A fitted model's guesses for known or invented materials (not first-principles results).

formula; space group; system; functional; remark; result
ordered Mg0.2Cd0.8S; R3m, #160; sulfur interstitial (S_i), in the growth that favours it most; ML-r2SCAN+rVV10 with HSE06 band edges; further charges may be stable; defect formation energy at mid-gap 1.36 eV
Ag2VO2(AsO4); P-1; Nd on Ag's site, in the growth that favours it most; ML-r2SCAN with HSE06 band edges; further charges may be stable; defect formation energy at mid-gap 1.57 eV
Cu2ZnIn2S5; Cm, #8; manganese replacing indium (Mn_In); an ML model of the study of a defect (r2SCAN, against HSE06's band edges); further charges may be stable; energy of formation of the defect with the Fermi energy at the gap centre, in the growth limit that favours it -0.03 eV
Zn2SnO4; Imma, #74; sodium interstitial defect (Na_i); an ML model of the study of a defect (r2SCAN, against HSE06's band edges); further charges may be stable; energy of formation of the defect with the Fermi energy at the gap centre, in the growth limit that favours it 0.71 eV
YGaO3; Pnma, #62; hydrogen interstitial defect (H_i); an ML model of the study of a defect (r2SCAN, against HSE06's band edges); further charges may be stable; energy of formation of the defect with the Fermi energy at the gap centre, in the growth limit that favours it 1.26 eV
Cu2Mg9S10; P-3m1; S on Cu's site, in the growth that favours it most; ML-r2SCAN+rVV10 with HSE06 band edges; further charges may be stable; defect formation energy at mid-gap 1.91 eV
K2Zn(H2V2O7)2·2H2O; P-1, #2; missing oxygen atom (Va_O), in the growth that favours it most; ML-r2SCAN with HSE06 band edges; further charges may be stable; defect formation energy at mid-gap 0.58 eV
GaAlO3; R32, #155; actinium replacing gallium (Ac_Ga), in the growth that favours it most; ML-r2SCAN with HSE06 band edges; further charges may be stable; defect formation energy at mid-gap 4.44 eV